# Neural-network predictions for materials that may not exist (not calculations)

With ML-r2SCAN+rVV10, we obtain for amorphous Si55Al36Y9 oxynitride with 41% N (remark: a learned potential made the glass) an energy of formation of -2.30 eV per atom.

With ML-r²SCAN, we obtain for the nickel palladium boride Ni5Pd10B2 (space group I4/m) an estimated band gap E_g of 0.00 eV.

With ML-HSE, we obtain for Zn11CdTi24O60 (space group Imm2) an estimated band gap E_g of 4.40 eV.

With ML-r²SCAN, we obtain for the silver molybdenum oxide Ag2MoO4 (space group Pnma) an elastic shear modulus of 9.5 GPa.

With ML-r²SCAN, we obtain for Sc5Ru4Zn intermetallic (space group P4/mmm) an elastic shear modulus of 55 GPa.

With ML-r2SCAN+rVV10 with HSE06 band edges, we obtain for O replacing Se (OSe) in RbBSe3 (space group P2_1/c) (under the most favorable growth conditions for the defect) (remark: further charges may be stable) a formation energy (E_F = E_g/2) of 0.82 eV.

Calculations on the tungsten manganese oxide WMnO4 (space group I4_1/a) with ML-r2SCAN+U and HSE06 yield a static dielectric constant of 21.1.

With ML-r²SCAN, we obtain for SrCaBN2F (space group R3m) a hole effective mass m_h* of 2.17 m0.

With ML-r2SCAN with HSE06 band edges, we obtain for ScRh on GaN(000-1) (remark: this method failed a lab check) a φ_Bn of 0.79 eV.

With ML-r²SCAN, we obtain for WCoPt2 intermetallic (space group P4/mmm) an elastic shear modulus of 131 GPa.

Calculations on Al0.0625Ga0.9375As0.6875P0.3125/In0.0625Al0.375Ga0.5625As, pseudomorphic on GaAs(001) with ML-HSE06 + spin-orbit coupling (remark: this method failed a lab check) yield a hole barrier from the first layer into the second layer of 0.06 eV.

With ML-r²SCAN, we obtain for a neutral Fe vacancy defect (VFe) in ordered Fe2Ga2.5Al0.5 (space group P4/m) (iron-rich environment) a ΔE_f of 0.47 eV.

Calculations on the Al(La) alloy at 850 K with ML-r²SCAN yield a grain-boundary segregation free energy ΔG_seg of -1.79 eV.

With ML-r²SCAN, we obtain for CaAlBi intermetallic (space group Pnma) a bare plasma frequency ω_pl of 1.60 eV.

Calculations on the TaN(100)/single-layer GaTe contact with ML-r2SCAN+rVV10 yield an unrelaxed work of adhesion of 1.34 J/m2.

With ML-r²SCAN, we obtain for Al in Pt at 900 K a grain-boundary segregation free energy ΔG_seg of 0.01 eV.